Surrogate-model predictions

| crystal | functional | remark | result |
|---|---|---|---|
| yttrium orthoaluminate (110) (Pnma) on zinc metatitanate (0001) (R-3) | ML-estimated r2SCAN+rVV10 | - | ideal work of separation (W_sep) 1.8 J/m^2 |
| barium zinc fluoride (010) (Cmc2_1) on zinc tin arsenide (110) (I-42d) | ML-estimated r2SCAN+rVV10 | - | ideal work of separation (W_sep) 0.6 J/m^2 |
| nickel diantimonide (010) (Pnnm) on aluminum niobate (110) (C2/m) | ML-estimated r2SCAN+rVV10 | this method failed a lab check: work of separation | ideal work of separation (W_sep) 0.7 J/m^2 |
| YRh2(100) (Fd-3m) on ruthenium(10-10) (P6_3/mmc) | ML-estimated r2SCAN+rVV10 | - | ideal work of separation (W_sep) 4 J/m^2 |
| germanium nitride (10-10) (P31c) on SrN6(011) (Fddd) | ML-estimated r2SCAN+rVV10 | - | ideal work of separation (W_sep) 0.9 J/m^2 |
| P63/mmc AuSn(10-10) on P-62m TaN(11-20) | ML-estimated r2SCAN+rVV10 | - | ideal work of separation (W_sep) 1.1 J/m^2 |
| Im-3m Nb(110) on P63/mmc C(0001) | ML-estimated r2SCAN+rVV10 | - | ideal work of separation (W_sep) 1.2 J/m^2 |
| TiRu(110) (Pm-3m) on gallium phosphide (110) (F-43m) | ML-estimated r2SCAN+rVV10 | this method failed a lab check: work of separation | ideal work of separation (W_sep) 3 J/m^2 |
| tantalum diantimonide (20-1) (C2/m) on TbMg(100) (Pm-3m) | ML-estimated r2SCAN+rVV10 | - | ideal work of separation (W_sep) 2.6 J/m^2 |
| calcium(111) coating on Hf-terminated strontium hafnate (101) | ML-estimated r2SCAN+rVV10 | this method failed a lab check: a work of adhesion's change between two substrates | separation work 1.3 J/m^2 |
| molybdenum monoboride (001) (I4_1/amd) on strontium peroxide (001) (I4/mmm) | ML-estimated r2SCAN+rVV10 | this method failed a lab check: work of separation | ideal work of separation (W_sep) 1.7 J/m^2 |
| tantalum(110) coating on niobium nitride (001) | ML-estimated r2SCAN+rVV10 | this method has passed no lab check, and failed one on pairs that react | separation work 3.3 J/m^2 |
| P63/mcm Y5Si3(10-10) on Fm-3m Ag(100) | ML-estimated r2SCAN+rVV10 | - | ideal work of separation (W_sep) 2.2 J/m^2 |
| Cmcm HfGe2(010) on Fd-3m LuIr2(111) | ML-estimated r2SCAN+rVV10 | - | ideal work of separation (W_sep) 3.9 J/m^2 |
| Fm-3m YP(100) on P6/mmm BaAg5(10-10) | ML-estimated r2SCAN+rVV10 | - | ideal work of separation (W_sep) 1.1 J/m^2 |
| niobium(100) (Im-3m) on titanium monoselenide (10-10) (P6_3/mmc) | ML-estimated r2SCAN+rVV10 | - | ideal work of separation (W_sep) 2.6 J/m^2 |
| tribarium silicate (001) (I4/mcm) on cadmium selenide (11-20) (P6_3mc) | ML-estimated r2SCAN+rVV10 | - | ideal work of separation (W_sep) 0.9 J/m^2 |
| rubidium fluoride (100) (Fm-3m) on sodium azide (01-12) (R-3m) | ML-estimated r2SCAN+rVV10 | - | ideal work of separation (W_sep) 0.3 J/m^2 |
| triiron aluminide (111) (Fm-3m) on ytterbium disilicide (11-21) (P6/mmm) | ML-estimated r2SCAN+rVV10 | - | ideal work of separation (W_sep) 3.3 J/m^2 |
| cobalt distannide (100) (I4/mcm) on zinc sulfide (110) (F-43m) | ML-estimated r2SCAN+rVV10 | this method failed a lab check: work of separation | ideal work of separation (W_sep) 0.5 J/m^2 |
| ruthenium diboride (100) (Pmmn) on rubidium oxide (111) (Fm-3m) | ML-estimated r2SCAN+rVV10 | this method failed a lab check: work of separation | ideal work of separation (W_sep) 0.7 J/m^2 |
| molybdenum disulfide (0001) (P6_3/mmc) on actinium oxide (0001) (P-3m1) | ML-estimated r2SCAN+rVV10 | - | ideal work of separation (W_sep) 0.9 J/m^2 |
| gallium oxide (01-12) (R-3c) on magnesium fluoride (110) (P4_2/mnm) | ML-estimated r2SCAN+rVV10 | - | ideal work of separation (W_sep) 0.9 J/m^2 |
| La(001) on CaCO3(10−14) (calcite structure) | ML-estimated r2SCAN+rVV10 | this method failed a lab check: a work of adhesion's change between two substrates | separation work 0.6 J/m^2 |
| Pm-3m NiAl(110) on P63/mmc Tb(10-11) | ML-estimated r2SCAN+rVV10 | - | ideal work of separation (W_sep) 2.6 J/m^2 |
| Pm-3m NbRh3(110) on R-3m AgInO2(01-12) | ML-estimated r2SCAN+rVV10 | this method failed a lab check: work of separation | ideal work of separation (W_sep) 2.5 J/m^2 |
| Fm-3m Ac(110) on P21/c MoO2(100) | ML-estimated r2SCAN+rVV10 | - | ideal work of separation (W_sep) 2.2 J/m^2 |
| CaTi2O4(010) (Cmcm) on copper diselenide (001) (Pnnm) | ML-estimated r2SCAN+rVV10 | - | ideal work of separation (W_sep) 2.3 J/m^2 |
| gallium phosphide (110) (F-43m) on iron monosilicide (110) (P2_13) | ML-estimated r2SCAN+rVV10 | - | ideal work of separation (W_sep) 2.1 J/m^2 |
| copper(110) (Fm-3m) on silver bromide (110) (Fm-3m) | ML-estimated r2SCAN+rVV10 | this method failed a lab check: work of separation | ideal work of separation (W_sep) 1.5 J/m^2 |
| Pm-3m SrTiO3(110) on Fm-3m CdF2(110) | ML-estimated r2SCAN+rVV10 | - | ideal work of separation (W_sep) 1.4 J/m^2 |
| zinc chromite (100) (Fd-3m) on osmium diphosphide (010) (Pnnm) | ML-estimated r2SCAN+rVV10 | - | ideal work of separation (W_sep) 2 J/m^2 |